# Estimates from a network trained on simulations for possibly hypothetical materials (not first-principles results)

Calculations on Ag2 Cd1 Se4 Si1 (Pmn2₁, orthorhombic) with ML-r2SCAN yield an electron polaron binding energy of 7 meV.